* ML GaTe on a Ru(10-11) electrode: ML-r2SCAN+rVV10 with HSE06 band edges (remark: this method failed a lab check) n-SBH 0.79 eV
* film of YRh5 on β-Ga2O3(010): ML-r2SCAN with HSE06 band edges (remark: this method failed a lab check) n-SBH 0.48 eV
* ZnSe(110) [F-43m] on top of AgAlS2(101) [I-42d]: ML-r2SCAN+rVV10 with HSE06 band edges VBM of the film relative to the substrate 0.36 eV
* orthorhombic Ni6Ga2Sb (space group Cmmm), (110) face: ML-r²SCAN vacuum work function 4.60 eV
* SrNiSn (space group P21/c), neutral Sr vacancy, Sr-rich: ML-r²SCAN formation energy E_f 2.75 eV
* tetragonal Na2KOBr (space group P4/mmm): ML-r2SCAN+rVV10 enthalpy of formation -1.54 eV atom⁻¹
* KRh2Se3 (space group P-3m1), N on Se's site: ML-r2SCAN with HSE06 band edges (remark: further charges may be stable) acceptor ionization energy (0/−1) 0.99 eV
* Sc2MgAu3 (space group P4/mmm): ML-r2SCAN, quasi-harmonic to first order average linear CTE at 300 K (r2SCAN) 15.0 ppm/K
* tetragonal Cs2Hg6S7 (space group P42nm): ML-HSE06 estimated VBM–CBM gap 1.43 eV
* Na2Ce3Tl4Se6O3 (space group P21/m), (001) surface, from the bulk band edges: ML-r2SCAN+rVV10 valence band maximum below the vacuum level 4.74 eV
* amorphous tantalum hafnium aluminum oxide (Ta0.61Hf0.26Al0.13O2.24): ML-r²SCAN (remark: a learned potential made the glass) ε(0) 16.6
* triclinic Mn2Fe3Cu2Hg3C10F30 (space group P-1): ML-HSE06 high-frequency dielectric constant 2.36